Estimates, from a fitted model

Columns: ML-estimated elastic constant C11 [GPa]; ML-estimated formation energy [eV/atom]
P-3m1 Mg0.99Sr0.01O2H2: 158 -1.93
AlCr2Mn: 177 -0.20
S0.06O0.94: 15.2 0.04
Hg2O5Pt3: 198 -0.49
F6Se: 8.9 -1.62
In3Pd: 116 -0.38
Ni0.6Cu0.4: 252 -0.02
Zn0.666Cd0.074Fe0.18Mg0.08Al1.99O4: 284 -3.04
O0.97Au0.03: 16.9 0.11
R-3c LiBrO3: 69 -0.73
Cl2O5Sr3Tm2: 156 -3.45
NaO4RbS: 64 -2.09
Nb3S: 283 -0.59
CuSe2Sr: 88 -1.18
B2GeHoNi2: 263 -0.59
Fm-3m KCl0.35Br0.65: 36.9 -2.11
SrRuF6: 72 -2.81
Cu2Ge: 161 -0.03
AlBiF6: 54 -3.09
Gd2O6Sr3: 167 -3.40
SrIBr: 43.9 -2.24
AlMnRh2: 248 -0.72
Cd2Ge: 90 0.01
DyFTe: 123 -2.83